Estimated by a model fitted to DFT

| Formula | Functional | Remark | Work of separation [J/m²] |
|---|---|---|---|
| YbIn (110)/WC (11-20) interface | estimated r²SCAN+rVV10 | - | 3.3 |
| NbRh3 (100)/Bi2Te3 (0001) interface | estimated r²SCAN+rVV10 | this method failed a lab check: work of separation | 2.6 |
| Fm-3m Pt(100) on Pmn21 Te2SO7(010) | estimated r²SCAN+rVV10 | this method failed a lab check: work of separation | 0.3 |
| V-terminated V3Si (111) (A15 type)/CuAu (101) interface | estimated r²SCAN+rVV10 | this method has passed no lab check, and failed one on pairs that react | 3.5 |
| Zr2Si (001)/MgO (100) interface | estimated r²SCAN+rVV10 | this method failed a lab check: work of separation | 1.5 |
| P63/mmc Ti3Al(10-10) on Pnma SrZnO2(001) | estimated r²SCAN+rVV10 | this method failed a lab check: work of separation | 3.4 |
| C2/c Ta6S(10-1) on P2/c ScNbO4(010) | estimated r²SCAN+rVV10 | this method failed a lab check: work of separation | 1.8 |
| P63mc BeO(11-20) on Pm-3m RbCaF3(110) | estimated r²SCAN+rVV10 | - | 0.9 |
| Pm-3m TbZn(110) on Pnma Cr3C(010) | estimated r²SCAN+rVV10 | - | 3.8 |
| MoP2 (010)/CsICl2 (10-11) interface | estimated r²SCAN+rVV10 | this method failed a lab check: work of separation | 0.8 |
| P6/mmm LaGa2(0001) on Pnna SnWO4(010) | estimated r²SCAN+rVV10 | this method failed a lab check: work of separation | 2.1 |
| Ti (10-10)/HoTe (100) interface | estimated r²SCAN+rVV10 | - | 2.2 |
| Nb2C (0001) (anti-CdI2 type)/Ru (0001) interface | estimated r²SCAN+rVV10 | this method has passed no lab check, and failed one on pairs that react | 5.8 |
| Ti2AlN (0001)/Ti8C5 (0001) interface | estimated r²SCAN+rVV10 | - | 5.7 |
| I4/mmm VNi3(001) on P63/m Nb3S4(11-20) | estimated r²SCAN+rVV10 | - | 2.2 |
| P4/mbm V3B2(110) on P21/c As2S3(010) | estimated r²SCAN+rVV10 | this method failed a lab check: work of separation | 3.9 |
| B-terminated AlB2 (0001) (aluminium diboride type)/Ir (111) interface | estimated r²SCAN+rVV10 | this method has passed no lab check, and failed one on pairs that react | 3.7 |
| CoAl (110)/TlBiTe2 (0001) interface | estimated r²SCAN+rVV10 | this method failed a lab check: work of separation | 0.8 |
| Fm-3m Ac(100) on P21/m ZrSe3(001) | estimated r²SCAN+rVV10 | this method failed a lab check: work of separation | 1.9 |
| HoS (100)/HfW2 (100) interface | estimated r²SCAN+rVV10 | - | 2.7 |
| ScSi (001)/FeNi3 (100) interface | estimated r²SCAN+rVV10 | - | 3.9 |
| YB6 (110)/VB2 (10-12) interface | estimated r²SCAN+rVV10 | - | 3.7 |
| P-3m1 Ti2O(10-10) on Pmn21 Te2SO7(010) | estimated r²SCAN+rVV10 | this method failed a lab check: work of separation | 1.4 |
| Ta (110)/MgCu2 (110) interface | estimated r²SCAN+rVV10 | - | 3.5 |